# Properties predicted by machine learning for real and hypothetical materials (not calculations)

1. NiAs2 on InP(001): ML-r2SCAN interface energy 0.91 J/m²
2. MgPtCuAu (Pmmm), (361) facet: ML-r2SCAN surface energy 1.43 J/m²
3. L12 CuPd<sub>3</sub>, neutral vacancy on the palladium sublattice, Pd-rich: ML-r2SCAN defect formation energy 1.22 eV
4. Li3LaSb2 (P-3m1), O on Sb's site, in the growth that favours it most: ML-r2SCAN with HSE06 band edges (remark: further charges may be stable) formation energy with Fermi level in mid gap 2.08 eV
5. TlAg<sub>2</sub>MnBr<sub>6</sub> (R3): ML-r2SCAN+U+rVV10 energy of formation -0.70 eV per atom
6. AlGa2Sb3Se12 (C2/m), at 300 K: ML-r2SCAN+rVV10 isotopically pure lattice thermal conductivity 1.63 W/(m K)
7. C<sub>5</sub>H<sub>4</sub>O<sub>3</sub> (P2<sub>1</sub>/c), vacancy on the oxygen sublattice, in the growth that favours it most: ML-r2SCAN with HSE06 band edges (remark: further charges may be stable) formation energy with Fermi level in mid gap 1.26 eV
8. LuCoNiPd6Pt2 (R-3): ML-HSE06 estimated band gap 0.00 eV